# Output of a DFT surrogate for known or invented materials (not calculations)

compound & space group & theory & result \\
\hline
CaSiGe2O7 & C2, monoclinic & ML-r2SCAN meta-GGA & valence-band hole effective mass 3.7 m₀ \\
Fr2LiAl3F12 & R-3m, rhombohedral & ML-r2SCAN meta-GGA & valence-band hole effective mass 14.7 m₀ \\
La12Sc3GaCu16O32 & P63/mmc & ML-r2SCAN meta-GGA & valence-band hole effective mass 8.2 m₀ \\
Rb2Hg2Bi2BrCl2F & C2/c, monoclinic & ML-r²SCAN+rVV10 & valence-band hole effective mass 0.53 m₀ \\
NaInF4 & P3_1, trigonal & ML-r2SCAN meta-GGA & valence-band hole effective mass 15.5 m₀ \\
SrScAg3Se3S & P1 & ML-r2SCAN meta-GGA & valence-band hole effective mass 0.56 m₀ \\
MnNbVO6 & P2_1/m, monoclinic & ML-r²SCAN+U & valence-band hole effective mass 7.3 m₀ \\
C4Zn4BrKN2O3 & P2_1/c, monoclinic & ML-r²SCAN+rVV10 & valence-band hole effective mass 3.7 m₀ \\
RbSb(PO4)2 & R-3 & ML-r2SCAN meta-GGA & valence-band hole effective mass 5.2 m₀ \\
GeTaO4 & P2_12_12_1, orthorhombic & ML-r²SCAN, averaged at 300 K, over all directions & average hole effective mass 3.8 m₀ \\
Li2AgSn2O7 & C2/c, monoclinic & ML-r2SCAN meta-GGA & valence-band hole effective mass 4.1 m₀ \\
K3TbSi2O7 & P6_3/mcm, hexagonal & ML-r²SCAN, averaged at 300 K, over all directions & average hole effective mass 2.27 m₀ \\
BaCa2AlO4F & I4/mcm, tetragonal & ML-r2SCAN meta-GGA & valence-band hole effective mass 2.19 m₀ \\
Cs4Rb2Ru3F12 & P-31m, trigonal & ML-r²SCAN+U+rVV10 & valence-band hole effective mass 36 m₀ \\
Ge12H4N2S2 & P-1, triclinic & ML-r²SCAN+rVV10 & valence-band hole effective mass 0.44 m₀ \\
BiCdSe2Br & C2/m & ML-r²SCAN+rVV10 & valence-band hole effective mass 0.98 m₀ \\
MgTiN2 & Pmc2_1, orthorhombic & ML-r2SCAN meta-GGA & valence-band hole effective mass 0.85 m₀ \\
MnPd2F6 & P21/c & ML-r²SCAN+U & valence-band hole effective mass 5.6 m₀ \\
Cs8ZrMo6O24 & C2/m, monoclinic & ML-r2SCAN meta-GGA & valence-band hole effective mass 26.2 m₀ \\
Na2CdCl4 & Pbam & ML-r²SCAN+rVV10 & valence-band hole effective mass 2.67 m₀ \\
Rb2HgSiTe4 & C2, monoclinic & ML-r²SCAN+rVV10 & valence-band hole effective mass 0.92 m₀ \\
Li2CuTaS4 & P-42m, tetragonal & ML-r2SCAN meta-GGA & valence-band hole effective mass 2.13 m₀ \\
K5OICl2 & Immm & ML-r²SCAN+rVV10 & valence-band hole effective mass 1.55 m₀ \\
BaAl2Si3O10·2H2O & Cc, monoclinic & ML-r2SCAN meta-GGA & valence-band hole effective mass 10.5 m₀ \\
LiAlMoW2O11 & C2/c, monoclinic & ML-r²SCAN+U & valence-band hole effective mass 5.3 m₀ \\
BaZnMo2O8 & P-3m1, trigonal & ML-r2SCAN meta-GGA & valence-band hole effective mass 2.71 m₀ \\
MgSrS2 & Pna2_1, orthorhombic & ML-r²SCAN, averaged at 300 K, over all directions & average hole effective mass 1.98 m₀ \\
eveite (Mn2(AsO4)(OH)) & - & ML-r²SCAN+U & valence-band hole effective mass 6.5 m₀ \\
BaHf2SiGe2O11 & P-1, triclinic & ML-r2SCAN meta-GGA & valence-band hole effective mass 6.8 m₀ \\
BaGa8Te4Se7 & Ccc2, orthorhombic & ML-r²SCAN+rVV10 & valence-band hole effective mass 1.05 m₀ \\
Ba3Fe2Nb6O21 & C2/c & ML-r²SCAN+U & valence-band hole effective mass 8.3 m₀ \\
KB4CN3 & P3, trigonal & ML-r2SCAN meta-GGA & valence-band hole effective mass 0.81 m₀ \\